cesium fluorosulfonate (CsSO3F) [P2_1/c, No. 14]
functional: ML-DD-r2SCANH with spin-orbit coupling
energy by which the lowest direct gap exceeds the band gap with the DD-r2SCANH functional: 0.025 eV

Mo5Fe4NaO20 [P-1, No. 2]
functional: ML-r2SCAN+U
vibrational free energy at 50 K: 67.9 meV/atom

AlCa3Sb3 [Pnma, No. 62], evaluated at temperature T = 300 K
functional: ML-r2SCAN
lattice thermal conductivity at a grain size of 100 nm: 1.32 W/(m K)

Cu(111) on top of berlinite-type GaPO4(01−12)
functional: ML-r2SCAN+rVV10
remark: this method failed a lab check
angle of contact: 123 °